Rough figures, taken from calculations and perturbed at random

## α-Al2O3 (R-3c), La on Al's site next to interstitial Cu
approximate HSE06 results
binding energy for all-neutral constituents: 0.6 eV

## HfZrO4 (Pc), nearest-neighbour configuration of the Al_Hf substitutional defect and La substituting for Zr, an ordered alloy
approximate HSE06 results
remark: Al_Hf–La_Zr can rearrange into a lower defect
equilibrium binding energy at mid-gap: -0.21 eV

## 2H-WS2 (P63/mmc), Cl_S-Cl_S pair
approximate HSE06 results
pair binding energy at total charge -1: 0.36 eV

## cubic Sc2O3 (Ia-3), nearest-neighbour pair of Si occupying one Sc site and Zr substituting for Sc
approximate HSE06 results
binding energy associated with Si_Sc(-1) + Zr_Sc(0) → Si_Sc–Zr_Sc(-1): 0.19 eV

## ZnTe (F-43m), V_Te-V_Zn pair
approximate HSE06 results
remark: v_Te can rearrange into a lower defect
binding energy (positive if they attract) (v_Te(+2) + v_Zn(-2) → v_Te–v_Zn(0)): 2.24 eV

## wurtzite ZnO (P63mc), chlorine in place of one oxygen atom paired with the zinc vacancy
approximate HSE06 results
E_B (neutral): 3.18 eV

## 4H-SiC, C_i-F_i complex
approximate HSE06 results
remark: the host may rearrange around C_i–F_i(0)
association energy for C_i(+1) + F_i(-1) → C_i–F_i(0): 1.66 eV

## diamond (C), S at a site normally held by C with the S_C substitutional defect as its nearest neighbour
approximate HSE06 results
pair binding energy at total charge -2: 3.13 eV